Estimates, from a fitted model

compound | ML-estimated bulk modulus B [GPa]
Ta0.7W0.3 | 227
YAlPt<sub>3</sub>O<sub>9</sub> | 213
Zn<sub>8</sub>Si<sub>5</sub> | 79
Na<sub>2</sub>NbSiO<sub>5</sub> | 82
DyCuSi<sub>0.92</sub>P<sub>0.08</sub> | 99
SiAs<sub>12</sub>Ru<sub>4</sub> | 137
Ge<sub>2</sub>V | 135
Cd<sub>5</sub>V<sub>3</sub>O<sub>12</sub>(O<sub>2</sub>) | 96
In<sub>2</sub>Ca<sub>4</sub>O<sub>7</sub> | 122
cubic O<sub>7</sub>Pb<sub>2</sub>Sm<sub>2</sub> (space group Fd-3m, no. 227) | 165
Mn<sub>1.4</sub>Zn<sub>0.6</sub>GeO<sub>4</sub> | 139
Ti0.64V0.36 | 116
CaIn5GeAs6P | 58
Mg<sub>0.55</sub>Fe<sub>0.45</sub>O | 159
SrYbGe<sub>4</sub>N<sub>7</sub> | 148
Tm<sub>2</sub>BaSi<sub>2</sub>Te<sub>4</sub>O<sub>16</sub> | 64
TiNbBC | 249
Pr(FeCu<sub>3</sub>)<sub>4</sub> | 123
HfC<sub>0.3868</sub>B<sub>0.5802</sub> | 205
rhombohedral Na<sub>2</sub>Sr(GeO<sub>3</sub>)<sub>2</sub> (space group R-3m, no. 166) | 61
Sm<sub>2</sub>BaAl<sub>2</sub>O<sub>7</sub> | 157
Mg2.99Y0.01Sb0.82Bi1.18 (space group P-3m1) | 41.1
OsGe<sub>2</sub> (osmium digermanide) | 193
PtC<sub>2</sub> | 183